compound; space group; functional; remark; result
Hf2SiO2; Immm; ML-r2SCAN; -; formation energy -2.32 eV atom⁻¹
LaSi₂(110); Fm3̄m, no. 225; ML-r2SCAN; -; work function Φ 3.33 eV
AlPd₃La₂; Fmmm, no. 69; ML-r2SCAN; -; free-carrier plasma frequency 3.35 eV
glassy Te₀.₅₄Ge₀.₃₃Se₀.₁₃; -; ML-r2SCAN with HSE06's shift; "a learned potential made the glass; this method failed a lab check"; estimated Tauc gap 0.60 eV